Machine-learning estimates, not calculations

formula  theory  remark  result
face-centered cubic Al(100) covered by face-centered cubic Pt(110)  estimated r2SCAN+rVV10  -  ideal work of separation (W_sep) 5.28 J/m^2
cubic AlP(111)B covered by cubic Nb₃Sn(111)  estimated r2SCAN+rVV10  this method failed a lab check: work of separation  ideal work of separation (W_sep) 2.85 J/m^2
B3 AlSb(110) covered by hexagonal VB₂(101̄1)  estimated r2SCAN+rVV10  this method failed a lab check: work of separation  ideal work of separation (W_sep) 1.31 J/m^2
Pm-3m LuPd(111) on P63/mmc Hf(10-10)  estimated r2SCAN+rVV10  -  ideal work of separation (W_sep) 3.13 J/m^2
B2 TbZn(100) covered by tetragonal Mo₅Ge₃(100)  estimated r2SCAN+rVV10  -  ideal work of separation (W_sep) 3.36 J/m^2
Pnma CoB(001) on Pm-3m PdCu3(100)  estimated r2SCAN+rVV10  -  ideal work of separation (W_sep) 3.84 J/m^2
orthorhombic Ba₂In₂O₅(100) covered by 2H delafossite AgAlO₂(101̄0)  estimated r2SCAN+rVV10  -  ideal work of separation (W_sep) 1.31 J/m^2
bixbyite Ho₂O₃(100) covered by monoclinic Zn₃Mo₂O₉(001)  estimated r2SCAN+rVV10  -  ideal work of separation (W_sep) 1.4 J/m^2
cubic PtSn₂(110) covered by hexagonal Ru(0001)  estimated r2SCAN+rVV10  -  ideal work of separation (W_sep) 2.89 J/m^2
tetragonal NiSi₃P₄(100) covered by orthorhombic MgTi₂O₅(110)  estimated r2SCAN+rVV10  -  ideal work of separation (W_sep) 0.72 J/m^2
Tl(0001)/W₂B(101) interface  estimated r2SCAN+rVV10  this method has passed no lab check, and failed one on pairs that react  separation work 2.03 J/m^2
hexagonal Pt₂Si₃(0001) covered by orthorhombic Pd₃Te₂(110)  estimated r2SCAN+rVV10  -  ideal work of separation (W_sep) 2.25 J/m^2